ML-DFT-HSE06 predicts that Ac₂Ge₂I (space group I4/mmm) has an estimated band-gap energy of 0.00 eV.
ML-HSE06 + spin-orbit coupling gives an InₓGa₁₋ₓSb (x = 0.25)/AlSb heterostructure (substrate: InP(001)) (remark: this method failed a lab check) a conduction band offset (second layer relative to the first layer) of 0.11 eV.
ML-r²SCAN+rVV10 gives GeO5 (space group P-1) (remark: without LO-TO splitting) a maximum zone-center phonon frequency (no LO-TO splitting) of 1464 1/cm.
ML-r²SCAN+rVV10 predicts that Pm-3m PaIr3(100) on Fm-3m Al(100) (remark: this method failed a lab check) has a separation work of 6.26 J/m^2.
ML-DFT-r2SCAN gives GeTeO5 (space group P4/n) an incompressibility of 78 GPa.
ML-r²SCAN with HSE06's shift predicts that amorphous Ge78Zr10Ti6Bi6 oxide (remark: a learned potential made the glass; this method failed a lab check) has an estimated Tauc bandgap Eg of 4.88 eV.
ML-DFT-r2SCAN gives Ca₂YBiO₆ (space group R3̄) a shear modulus G of 65 GPa.
ML-DFT-r2SCAN predicts that bismuth dissolved at low concentration in In (space group I4/mmm) has an E_sol relative to the pure solute element of 0.36 eV.